| formula | space group | system | method | remark | result |
|---|---|---|---|---|---|
| Ga4Ge3 | Fd-3m | - | ML-DFT-r2SCAN | - | estimated band gap 0.00 eV |
| Lu$_{6}$SiS$_{5}$ | No. 12 | neutral lutetium monovacancy, Lu-rich chemical potentials | ML-DFT-r2SCAN | - | defect formation enthalpy ΔH$_{f}$ 1.45 eV |
| junction between GaAs and InGaAs (18.75% In) on a (001) Al$_{0.5625}$Ga$_{0.4375}$P substrate | - | - | ML-HSE06 + spin-orbit coupling | this method failed a lab check | conduction band offset ΔE$_{c}$ (positive if lower in GaAs) -0.22 eV |
| Au$_{2}$Ni$_{3}$Ta$_{4}$ (110) | No. 139 | - | ML-DFT-r2SCAN | - | E$_{surf}$ 1.97 J/m^2 |
| Be3AlCr2N5 | C2/m | neutral Al vacancy, Al-rich | ML-DFT-r2SCAN | - | defect formation enthalpy ΔH$_{f}$ 4.18 eV |
| B2 HoMg(111) on monoclinic Ta$_{2}$O$_{5}$(100) | - | - | ML-r2SCAN+rVV10 | this method failed a lab check | work of separation per unit area 2.45 J/m^2 |
| CrPdLi$_{4}$O$_{6}$ | No. 5 | - | ML-DFT-r2SCAN | - | conduction-band effective mass 11.5 m_0 |
| PrO2 | P1 | - | ML-DFT-r2SCAN | - | high-frequency dielectric constant ε$_{∞}$ (r2SCAN) 4.06 |
| Na2Ga2TeSe3 | P1 | Na and Ga on each other's sites, charge: 0 | ML-r2SCAN+rVV10 | - | defect formation energy E$_{form}$ of a closely spaced antisite pair 1.90 eV |
| junction between KTa$_{0.5}$Nb$_{0.5}$O$_{3}$ and YScO$_{3}$ on a (001) Sr$_{0.5}$Pb$_{0.5}$Sn$_{0.75}$Ti$_{0.25}$O$_{3}$ substrate | - | - | an ML model of a dielectric-dependent hybrid + spin-orbit coupling | this method failed a lab check | conduction band offset ΔE$_{c}$ (positive if lower in KTa$_{0.5}$Nb$_{0.5}$O$_{3}$) 3.21 eV |
| orthorhombic Tl$_{2}$BeF$_{4}$(001) on a rock-salt MgO(100) substrate | - | - | ML-r2SCAN+rVV10 with HSE06 band edges | - | valence band offset ΔE$_{v}$ (positive if lower in MgO) -0.94 eV |
| β-Ga$_{2}$O$_{3}$(100) covered by Au$_{2}$Bi | - | - | ML-r2SCAN with HSE06 band edges | this method failed a lab check | electron injection barrier 0.55 eV |
| Mg$_{7}$Mo$_{8}$O$_{32}$ (10$\bar{1}$) | No. 5 | - | ML-r2SCAN+U+rVV10 | - | ionization potential 7.44 eV |
| Sn$_{3}$InSb | No. 12 | - | ML-DFT-r2SCAN | - | compression modulus 41.3 GPa |
| Mg$_{3}$Al$_{3}$Ga$_{19}$B$_{2}$Os (100) | No. 36 | - | ML-DFT-r2SCAN | - | WF 4.26 eV |
| Pb$_{2}$As$_{3}$ (110) | No. 129 | - | ML-r2SCAN+rVV10 | - | WF 4.18 eV |